Rough figures, taken from calculations and perturbed at random

hexagonal La2O3, pair made of a hafnium substitutional on lanthanum and a hafnium substitutional on lanthanum
functional: approximate HSE06
(0/-2) transition level above the valence band: 4.93 eV

alpha-Al2O3, pair made of interstitial oxygen and a germanium substitutional on aluminum
functional: approximate HSE06
(-1/-3) transition level above the valence band: 5.88 eV

GaN, pair made of a manganese substitutional on gallium and a boron substitutional on gallium
functional: approximate HSE06
(0/-1) acceptor level above the valence band: 1.23 eV

monoclinic HfO2, pair made of a silicon substitutional on hafnium and a silicon substitutional on hafnium
functional: approximate HSE06
(0/-2) transition level above the valence band: 4.85 eV